Estimates, from a fitted model

Columns: ML-estimated room-temperature thermal conductivity [W/(m K)]; ML-estimated Debye temperature Θ_D [K]; ML-estimated shear modulus [GPa]; ML-estimated bulk modulus [GPa]; ML-estimated Young modulus [GPa]
Y3NbS7 | 1.0 336 38.8 70 100
ErSnF7 | 2.8 305 29.3 40.3 71
Ag15Rb3K2Se10 | 0.31 160 12.7 36.3 33
Tm2Ni3Si3O12 | 4.1 575 82 158 210
LaCrOSe2 | 2.0 289 42.3 89 100
Cl2CsInSe | 0.60 143 8.3 16.4 22
Hf2LaNaO6 | 2.6 459 87 158 210
RbCdCo3O6 | 3.6 323 35.4 89 90
KAlTe2O8 | 3.6 385 41.4 69 100
TeTlCu | 0.73 139 14.9 32.3 39
GaScTe3 | 1.4 191 16.8 29.5 43
CaLiI3 | 0.65 152 9.2 17.0 23
Fe3P4 | 8 633 114 158 280
LaSbTe2O | 1.2 183 21.7 44.1 56
LaCsTe2 | 1.2 153 14.2 25.1 36
Li2N3I | 2.1 229 9.9 18.4 25
YBa2S3O7 | 1.8 308 27.1 58 69
TeTa2O6 | 2.6 344 63 119 160
Gd3ErGaCoNi2 | 9 219 28.7 66 75
NbGd3O7 | 1.0 422 74 132 180
Fe4La3HO11 | 3.8 443 62 155 160
Hf0.04Zr0.96S0.9 | 12 383 64 127 160
CaCdGaF7 | 2.0 346 28.9 66 75
Al0.63In0.37As | 7.6 317 36.6 71 90